Surrogate-model predictions

| formula | system | theory | remark | result |
|---|---|---|---|---|
| zinc-blende SiGe | Cu on the Si sublattice directly beside substitutional Sn on the Si site, an ordered alloy | ML-HSE06 | - | binding energy (positive if they attract) (Cu_Si(-2) + Sn_Si(0) → Cu_Si–Sn_Si(-2)) 0.05 eV |
| zinc-blende SiC | substitutional O on the Si sublattice beside substitutional Ge on the Si sublattice | estimated HSE06 | shallow levels aren't counted | (+2/+1) level measured from the valence band maximum 0.73 eV |